Machine-learning estimates for real and hypothetical materials (not first-principles results).

Within ML-r²SCAN+rVV10, BaSrAsCl [R3m, no. 160] is found to have an electron band mass of 0.46 m_e. Ca5Hf2Sc5Pd12 [Cmmm, no. 65] was studied in ML-r2SCAN meta-GGA, where its bulk elastic modulus equals 88 GPa. Within an ML model of a learned potential, amorphous Si94Ti6 oxynitride with 26% N is found to have a density of 2.52 g/cm^3. Within ML-DFT (PBEsol), a (10-11)-oriented Sr3Lu2O6 surface [P6_1, no. 169] is found to have a surface energy of 1.00 J/m2. Within ML-r2SCAN meta-GGA, amorphous Al58Mg29Si13 oxide (remark: a learned potential made the glass) is found to have a per-atom formation energy of -3.03 eV/atom. Within ML-r²SCAN with HSE06's shift, amorphous In27Ge10Te63 (remark: a learned potential made the glass; this method failed a lab check) is found to have an estimated optical band gap (Tauc) of 0.74 eV. the Ba0.5Sr0.5Ti0.5Ge0.5O3/K0.5Ag0.5Nb0.75Sb0.25O3 heterojunction, pseudomorphic on BaSn0.5Ge0.5O3(001) was studied in an ML model of a dielectric-dependent hybrid + spin-orbit coupling (remark: this method failed a lab check), where its CBO (second layer relative to the first layer) equals -1.37 eV. Na7Fe8Ge3O24 [P1] was studied in ML-r²SCANh (remark: without LO-TO splitting), where its highest Γ-point phonon frequency equals 792 cm-1. Within ML-r2SCAN meta-GGA, La3AlCoRu2 [Pm, no. 6] is found to have a formation energy from the elements of -0.27 eV/atom. the AlAs/In0.125Al0.875P heterojunction, pseudomorphic on GaP(110) was studied in ML-HSE06 + spin-orbit coupling (remark: this method failed a lab check), where its VBO (first layer relative to the second layer) equals 0.60 eV. the In0.75Ga0.25Sb/In0.3125Ga0.6875Sb heterojunction, pseudomorphic on GaSb(001) was studied in ML-HSE06 + spin-orbit coupling (remark: this method failed a lab check), where its VBO (first layer relative to the second layer) equals 0.13 eV. Ti5Si3/GaP(001) was studied in ML-r2SCAN meta-GGA, where its interfacial energy γ equals 0.29 J/m2. Na9O3(PO4) [I4/m, no. 87] was studied in ML-r2SCAN meta-GGA, where its hole effective mass equals 17.8 m_e. CuPd(110) in contact with K-terminated cubic perovskite-structured KMgF3(001) was studied in ML-r²SCAN+rVV10 (remark: this method failed a lab check), where its ideal work of separation (W_sep) equals 0.39 J/m2. Within ML-r2SCAN meta-GGA, a (301)-oriented Rh8Ge surface [I4/mmm, no. 139] is found to have a WF of 5.06 eV. Within ML-HSE06 hybrid DFT, Rb8Sr8InO7 [P312, no. 149] is found to have an estimated VBM–CBM gap of 0.00 eV. a (112)-oriented BaGeSb surface [P4/nmm, no. 129] was studied in ML-RPBE, where its RPBE-calculated carbon adsorption energy ΔE_C* equals 3.91 eV. Within ML-r2SCAN meta-GGA, Ca3MgGa [Cmcm, no. 63] is found to have a formation energy from the elements of -0.22 eV/atom. Al0.6875Ga0.3125As/Cd0.25Mg0.75S on GaP0.75Sb0.25(001) was studied in ML-HSE06 + spin-orbit coupling (remark: this method failed a lab check), where its CBO (second layer relative to the first layer) equals -0.24 eV. Within ML-r²SCAN+rVV10 and HSE06, SnHSeBrO3 [P-1, no. 2] is found to have a static dielectric constant ε0 of 7.6. Within ML-r²SCAN+rVV10, MnAgTeRuS2 [Cmcm, no. 63] (at a temperature of 300 K) is found to have an isotopically pure κph of 1.84 W/m-K. amorphous Ge26Si4Se70 was studied in ML-r²SCAN+D3 (remark: a learned potential made the glass), where its estimated band gap excluding tail states equals 1.77 eV. crystalline TaSiN2 deposited on a-HfSiO4 was studied in ML-r2SCAN meta-GGA (remark: a learned potential made the glass), where its unrelaxed interfacial separation energy per unit area equals 1.29 J/m2. Within ML-r²SCAN+D3, glassy GeSiSbS (atomic ratio Ge:Si:Sb:S = 16:13:26:45) (remark: a learned potential made the glass) is found to have a per-atom formation energy of -0.29 eV/atom.